ML-r2SCAN on a learned potential's paths predicts that v_Ga migration in HfYGa2 [No. 123] (path: the easiest) has an activation barrier for hopping of 0.7 eV.